Estimated by a model fitted to DFT

InP (100) [F-43m] covered by LiZn (110) [Fd-3m] by surrogate r²SCAN+rVV10 (remark: this method failed a lab check: work of separation) -> work of separation (WoS) 1.86 J m⁻²
P6222 NbGe2(10-10) on Immm K2PtS2(001) by surrogate r²SCAN+rVV10 (remark: this method failed a lab check: work of separation) -> work of separation (WoS) 1.03 J m⁻²
Au2O3 (100) [Fdd2] covered by NaTmS2 (0001) [R-3m] by surrogate r²SCAN+rVV10 -> work of separation (WoS) 1.79 J m⁻²
film of NiAl (110) on ScN (001) by surrogate r²SCAN+rVV10 (remark: this method failed its lab check) -> interfacial cleavage energy 1.23 J m⁻²
SiTe2 (10-10) [P-3m1] covered by Ta2Se3 (10-1) [P2_1/m] by surrogate r²SCAN+rVV10 -> work of separation (WoS) 0.24 J m⁻²
NdTe (100) [Fm-3m] covered by ThN (100) [Fm-3m] by surrogate r²SCAN+rVV10 -> work of separation (WoS) 1.14 J m⁻²
SrHfO3 (001) [Pnma] covered by Y2C3 (110) [I-43d] by surrogate r²SCAN+rVV10 (remark: this method failed a lab check: work of separation) -> work of separation (WoS) 1.76 J m⁻²
Cu (111) [Fm-3m] covered by TaAs (101) [I4_1md] by surrogate r²SCAN+rVV10 -> work of separation (WoS) 2.59 J m⁻²